Estimated by a model fitted to DFT

Fm-3m Cu(111) on R-3m KNdS2(0001) by ML-estimated r2SCAN+rVV10 (remark: this method failed a lab check: work of separation) => ideal work of separation (W_sep) 0.4 J/m²